| Compound | Theory | Remark | W_adh (upper limit 2 × metal surface energy) [J/m^2] |
|---|---|---|---|
| Au(001) on B-ended Mo2B(001) (CuAl2 structure) | ML-r2SCAN+rVV10 | this method failed a lab check | 2.82 |